These calculated values have been blurred a little, so none is exact

Compound	Symmetry	System	Functional	Remark	Result
wurtzite aluminium nitride	-	Hf substituting for Al paired with a N monovacancy	approximate DFT-HSE06	-	ε(3+/2+) − E$_v$ 0.46 eV
quartz (silicon(IV) oxide)	P3$_2$21, trigonal	Al substituting for Si paired with Mg substituting for Si	approximate DFT-HSE06	the host may rearrange around Al_Si–Mg_Si(+2); the host may rearrange around Al_Si–Mg_Si(+1)	E$_c$ − ε(2+/+) 7.53 eV
2H-moly disulfide	-	F substituting for S paired with N substituting for S	approximate DFT-HSE06	-	complex binding energy (> 0 is attractive) for Fermi level at the valence band maximum 0.97 eV
zinc-blende GaSb	F-43m	Be on Ga's site next to a vacancy of Ga	approximate DFT-HSE06	at or just beyond a band edge in HSE06	ε(3-/4-) − E$_v$ 1.22 eV
4H-carborundum	P6$_3$mc, hexagonal	Be substituting for Si paired with Ti substituting for Si	approximate DFT-HSE06	-	complex binding energy (> 0 is attractive) for Be$_{\mathrm{Si}}^{2-}$ + Ti$_{\mathrm{Si}}^{0}$ → (Be$_{\mathrm{Si}}$-Ti$_{\mathrm{Si}}$)$^{2-}$ 0.35 eV
α-aluminum(III) oxide	-	F substituting for O paired with Y substituting for Al	approximate DFT-HSE06	some electrons of F_O–Y_Al(-2) may be the host's own	ε(-/2-) − E$_v$ 7.3 eV
monoclinic hafnium(IV) oxide	-	W substituting for Hf paired with Zr substituting for Hf	approximate DFT-HSE06	some electrons of W_Hf–Zr_Hf(-3) may be the host's own	ε(-/3-) − E$_v$ 5.36 eV
HfZrO4	Pc	La on Hf's site next to W on Hf's site, an ordered alloy	approximate DFT-HSE06	some electrons of La_Hf–W_Hf(-4) may be the host's own; some electrons of W_Hf(-3) may be the host's own	complex binding energy (> 0 is attractive) for La$_{\mathrm{Hf}}^{-}$ + W$_{\mathrm{Hf}}^{3-}$ → (La$_{\mathrm{Hf}}$-W$_{\mathrm{Hf}}$)$^{4-}$ 0.28 eV
Ge	Fd-3m	Cr migration by the interstitial mechanism, diamond-cubic, charge +1, unpaired electrons: 5	approximate DFT-r2SCAN	-	E$_{mig}$ for 3D diffusion 0.21 eV
diamond cubic elemental silicon	-	substitutional Au paired with substitutional B	approximate DFT-HSE06	-	ε(0/-) − E$_v$ 0.71 eV
zinc-blende boron nitride	-	interstitial Li (Li$_{\mathrm{i}}$) diffusion, q = +1	approximate DFT-HSE06	-	E$_{mig}$ for 3D diffusion 1.52 eV
cubic yttrium sesquioxide	Ia$\bar{3}$, cubic	Si substituting for Y paired with an O self-interstitial	approximate DFT-HSE06	-	complex binding energy (> 0 is attractive) for Si$_{\mathrm{Y}}^{-}$ + O$_{\mathrm{i}}^{2-}$ → (Si$_{\mathrm{Y}}$-O$_{\mathrm{i}}$)$^{3-}$ -0.31 eV
β-Ga2O3	C2/m	Al on Ga's site next to interstitial Ga	approximate DFT-HSE06	-	complex binding energy (> 0 is attractive) for Fermi level at the conduction band minimum -0.11 eV
cubic cadmium(II) telluride	-	Na substituting for Cd paired with a Cd monovacancy	approximate DFT-HSE06	-	ε(-/3-) − E$_v$ 1.44 eV
rhombohedral lanthanum aluminium oxide	-	lanthanum–oxygen divacancy	approximate DFT-HSE06	-	complex binding energy (> 0 is attractive) for neutral defects 6.68 eV
rutile SnO2	P42/mnm	Al on Sn's site next to F on O's site	approximate DFT-HSE06	-	complex binding energy (> 0 is attractive) for Al$_{\mathrm{Sn}}^{-}$ + F$_{\mathrm{O}}^{+}$ → (Al$_{\mathrm{Sn}}$-F$_{\mathrm{O}}$)$^{0}$ 0.62 eV